interface between a-B$_{0.8}$Ba$_{0.2}$O$_{1.4}$ and Si / ML-r²SCAN with hybrid band edges (remark: a learned potential made the glass; this method failed a lab check) / conduction band offset (B$_{0.8}$Ba$_{0.2}$O$_{1.4}$ minus Si): 2.50 eV
interface between a-Ti$_{0.6}$Ga$_{0.4}$O$_{1.1}$N$_{0.47}$ and 4H-SiC / ML-r²SCAN with hybrid band edges (remark: a learned potential made the glass; this method failed a lab check) / conduction band offset (Ti$_{0.6}$Ga$_{0.4}$O$_{1.1}$N$_{0.47}$ minus 4H-SiC): -0.54 eV
amorphous Hf0.6Ge0.4O2 on GaN / ML-r²SCAN with hybrid band edges (remark: a learned potential made the glass; this method failed a lab check) / conduction band offset (Hf$_{0.6}$Ge$_{0.4}$O$_{2}$ minus GaN): 1.71 eV
amorphous Zr0.8Sr0.2O1.1N0.47 on monolayer MoS2 / ML-r²SCAN with hybrid band edges (remark: a learned potential made the glass; this method failed a lab check) / conduction band offset (Zr$_{0.8}$Sr$_{0.2}$O$_{1.1}$N$_{0.47}$ minus MoS$_{2}$): 2.31 eV
interface between a-Hf$_{0.8}$Pr$_{0.2}$O$_{1.9}$ and GaN / ML-r²SCAN with hybrid band edges (remark: a learned potential made the glass; this method failed a lab check; 4f levels left out) / conduction band offset (Hf$_{0.8}$Pr$_{0.2}$O$_{1.9}$ minus GaN): 1.83 eV
interface between a-Si$_{0.7}$Al$_{0.3}$O$_{1.85}$ and InP / ML-r²SCAN with hybrid band edges (remark: a learned potential made the glass; this method failed a lab check) / conduction band offset (Si$_{0.7}$Al$_{0.3}$O$_{1.85}$ minus InP): 4.25 eV
amorphous Hf1O1.45N0.36 on 4H-SiC / ML-r²SCAN with hybrid band edges (remark: a learned potential made the glass; this method failed a lab check) / conduction band offset (Hf$_{1}$O$_{1.45}$N$_{0.36}$ minus 4H-SiC): 0.37 eV
interface between a-Ga$_{0.7}$N$_{0.3}$O$_{1.8}$ and GaN / ML-r²SCAN with hybrid band edges (remark: a learned potential made the glass; this method failed a lab check) / conduction band offset (Ga$_{0.7}$N$_{0.3}$O$_{1.8}$ minus GaN): 1.40 eV
interface between a-Zr$_{0.7}$As$_{0.3}$O$_{2.15}$ and GaN / ML-r²SCAN with hybrid band edges (remark: a learned potential made the glass; this method failed a lab check) / conduction band offset (Zr$_{0.7}$As$_{0.3}$O$_{2.15}$ minus GaN): 1.66 eV
amorphous Er0.7Ge0.3O1.65 on Si / ML-r²SCAN with hybrid band edges (remark: a learned potential made the glass; this method failed a lab check; 4f levels left out) / conduction band offset (Er$_{0.7}$Ge$_{0.3}$O$_{1.65}$ minus Si): 1.39 eV
amorphous Hf0.7Be0.3O1.7 on 4H-SiC / ML-r²SCAN with hybrid band edges (remark: a learned potential made the glass; this method failed a lab check) / conduction band offset (Hf$_{0.7}$Be$_{0.3}$O$_{1.7}$ minus 4H-SiC): 1.06 eV
amorphous Y0.6Dy0.4O1.5 on GaN / ML-r²SCAN with hybrid band edges (remark: a learned potential made the glass; this method failed a lab check; 4f levels left out) / conduction band offset (Y$_{0.6}$Dy$_{0.4}$O$_{1.5}$ minus GaN): 1.30 eV